At the ML-r2SCAN+rVV10 level, I-42d CuGaSe2(110) on Cmcm YSi(111) (remark: this method failed a lab check) shows a separation work of 1.46 J m-2.

According to ML-r2SCAN, the (201) surface plane of As1 Bi1 Se3 (space group No. 33) has a surface energy of 0.21 J m-2.

At the ML-r2SCAN level, crystalline Ni3Fe on amorphous ZrO2 (remark: a learned potential made the glass; this method failed a lab check) shows an effective gate work function φm,eff of 4.44 eV.

According to ML-r2SCAN+rVV10, As10 Ba5 Ca5 Mg2 Zn3 (space group No. 36) (remark: without LO-TO splitting) has a top zone-centre optical mode of 291 1/cm.

According to ML-r2SCAN, the (110) surface of RuZr (space group P4/nmm) has a work function of 4.17 eV.

At the ML-HSE06 level, a missing Si atom in O9 Si3 Y2 (space group No. 193) (remark: further charges may be stable) shows a donor level (+/0) above Ev of 1.77 eV.

At the ML-r2SCAN level, the (110) surface of Nd2InZn2 (space group P4/mbm) shows a surface energy of 1.15 J m-2.

According to ML-r2SCAN, a pair of Ag_Ru and Ru_Ag antisite defects in Ag2 Cu4 Ru5 (space group No. 5) (charge: 0) has an energy cost of swapping two nearby atoms of 0.22 eV.